Machine-learning estimates, not calculations

Q: What does estimated HSE06 give for Ta occupying one Al site with Y at a site normally held by Al as its nearest neighbour in theta-Al2O3 (remark: shallow levels aren't counted)?
A: The 0/-1 thermodynamic level (from VBM) is 6.22 eV.

Q: What does ML-predicted HSE06 give for Ba on Hf's site next to a vacancy of Hf in monoclinic HfO2 [P21/c]?
A: The binding energy with the Fermi level at mid-gap is -0.05 eV.